Machine-learning estimates, not calculations

estimated r²SCAN+rVV10 gives a Fm-3m NdTe (100)/P63/mmc LiO (10-12) junction (remark: this method failed a lab check: work of separation) an ideal work of separation (W_sep) of 3.13 J/m2. estimated r²SCAN+rVV10 gives a Pm-3m YbHg (110)/I41/a CaZnF4 (001) junction (remark: this method failed a lab check: work of separation) an ideal work of separation (W_sep) of 1.41 J/m2. estimated r²SCAN+rVV10 predicts that Al (001)/VC (110) (rock salt structure) (remark: this method has passed no lab check, and failed one on pairs that react) has a separation work of 3.65 J/m2. estimated r²SCAN+rVV10 predicts that a P63/m Sr3GaN3 (0001)/P63mc ZnO (11-20) junction has an ideal work of separation (W_sep) of 1.75 J/m2. estimated r²SCAN+rVV10 predicts that a P4/mmm FePd (001)/Ibam Ti6Ge5 (010) junction has an ideal work of separation (W_sep) of 4.19 J/m2. estimated r²SCAN+rVV10 predicts that a Fm-3m AgBr (100)/I4mm Pb2ZrTiO6 (110) [perovskite (100)] junction has an ideal work of separation (W_sep) of 0.92 J/m2. estimated r²SCAN+rVV10 gives a P42/mnm SnO2 (101)/I-42d AgInSe2 (101) junction an ideal work of separation (W_sep) of 0.79 J/m2. estimated r²SCAN+rVV10 gives a P-6m2 NbN (10-10)/Pm-3m HoRh (111) junction an ideal work of separation (W_sep) of 2.75 J/m2. estimated r²SCAN+rVV10 gives a P63/mcm Nb5N6 (10-12)/Pmc21 AlInN2 (110) [wurtzite (10-10)] junction (remark: this method failed a lab check: work of separation) an ideal work of separation (W_sep) of 1.98 J/m2. estimated r²SCAN+rVV10 gives a Pm-3m NiAl (110)/P21/c TaON (100) junction (remark: this method failed a lab check: work of separation) an ideal work of separation (W_sep) of 1.35 J/m2. estimated r²SCAN+rVV10 predicts that Fe (110)/Ti-ended Ti2SC (0001) (211 MAX structure) (remark: this method has passed no lab check, and failed one on pairs that react) has a separation work of 4.56 J/m2. estimated r²SCAN+rVV10 predicts that an I4/mcm Ta2Ni (211)/I41md NbP (101) junction has an ideal work of separation (W_sep) of 4.61 J/m2. estimated r²SCAN+rVV10 gives a Pm-3m TbHg (110)/I-42d AgInSe2 (110) junction (remark: this method failed a lab check: work of separation) an ideal work of separation (W_sep) of 1.62 J/m2. estimated r²SCAN+rVV10 predicts that an I4/mmm VNi3 (101)/I4/mmm La2BiO2 (101) junction has an ideal work of separation (W_sep) of 2.4 J/m2. estimated r²SCAN+rVV10 predicts that a P-3m1 Ta2C (01-11)/P42/mnm IrO2 (101) junction has an ideal work of separation (W_sep) of 4.3 J/m2. estimated r²SCAN+rVV10 gives Ce (111)/TiSi2 (111) (C49 structure) (remark: this method has passed no lab check, and failed one on pairs that react) a separation work of 2.9 J/m2. estimated r²SCAN+rVV10 gives a Fm-3m Ag (100)/Fm-3m GdSb (100) junction an ideal work of separation (W_sep) of 1.5 J/m2. estimated r²SCAN+rVV10 predicts that a P4/nmm AcOBr (001)/Fm-3m NaF (100) junction has an ideal work of separation (W_sep) of 0.19 J/m2. estimated r²SCAN+rVV10 gives a P42/mnm RuO2 (110)/I41md TaP (101) junction an ideal work of separation (W_sep) of 2.75 J/m2. estimated r²SCAN+rVV10 predicts that a F-43m CdTe (100)/R-3m CuAlO2 (01-12) junction has an ideal work of separation (W_sep) of 0.41 J/m2. estimated r²SCAN+rVV10 predicts that I4/mmm Pt2Si(100) on Pnnm PtGe2(010) has an ideal work of separation (W_sep) of 2.27 J/m2. estimated r²SCAN+rVV10 predicts that a P63/mmc Sr (0001)/F-43m InAs (110) junction (remark: this method failed a lab check: work of separation) has an ideal work of separation (W_sep) of 1.48 J/m2. estimated r²SCAN+rVV10 gives Pm-3m NbO(100) on Pm-3m Ti3AlN(100) an ideal work of separation (W_sep) of 4.61 J/m2. estimated r²SCAN+rVV10 gives a Fd-3m LuRh2 (110)/Pm-3n W (100) junction an ideal work of separation (W_sep) of 5.15 J/m2.